Machine-learning estimates for real and hypothetical materials (not first-principles results)

When Hf4Ni6Y (C2221, orthorhombic) is calculated with ML-DFT (r2SCAN), the C13 is 110 GPa.
When Ba3InSn2 (Ibam) is calculated with ML-DFT (r2SCAN), the C13 is 16 GPa.
We ran ML-r²SCAN+U on CoMn2O14Ta3W (R-3m, rhombohedral) and found that its C13 is 109 GPa.
When Ge2O4PbPd (P1, triclinic) is calculated with ML-r²SCAN+U, the C13 is 24 GPa.
When Co2P2Zr (I4/mmm, tetragonal) is calculated with ML-DFT (r2SCAN), the C13 is 143 GPa.
When F4MgNi (Cmc21, orthorhombic) is calculated with ML-r²SCAN+U, the C13 is 71 GPa.
We ran ML-DFT (r2SCAN) on Ga2Pt3Sb2 (C2/m, monoclinic) and found that its C13 is 84 GPa.
We ran ML-DFT (r2SCAN) on MgSr2Zn3 (Pmm2, orthorhombic) and found that its C13 is 25 GPa.
When SrPo3 (Pc) is calculated with ML-r²SCAN+rVV10, the C13 is 20 GPa.
When Ca2Sb3Sr2 (C2/m, monoclinic) is calculated with ML-r²SCAN+rVV10, the C13 is 19 GPa.
We ran ML-DFT (r2SCAN) on AcZr (Pmma, orthorhombic) and found that its C13 is 26 GPa.
When FISn2Sr5 (I4/mcm, tetragonal) is calculated with ML-DFT (r2SCAN), the C13 is 18 GPa.